These calculated values have been blurred a little, so none is exact

crystal	case	theory	remark	binding energy (positive if they attract) (Sc_Hf(0) + F_i(0) → Sc_Hf–F_i(0)) [eV]
baddeleyite-type HfO2	F_i–Sc_Hf pair	approximate HSE06	Sc_Hf–F_i(0) can rearrange into a lower defect; the host may rearrange around Sc_Hf–F_i(0); Sc_Hf–F_i can rearrange into a lower defect; the host may rearrange around F_i(0); F_i can rearrange into a lower defect	0.97